- Nb3Ge2As4O17F9 in P-421m, at 300 K: ML-r2SCAN+rVV10 median group velocity vg of the heat carriers 2.48 km/s
- monoclinic Zn2Si2SbAs3 in C2, monoclinic, 300 K: ML-r2SCAN+rVV10 median group velocity vg of the heat carriers 2.60 km/s
- Cu3TaSe2S2 in Cmm2, at 300 K: ML-DFT (r2SCAN) median group velocity vg of the heat carriers 1.91 km/s
- trigonal Ba4Ta2O9 in P-3c1, trigonal, 300 K: ML-r2SCAN+U median group velocity vg of the heat carriers 1.86 km/s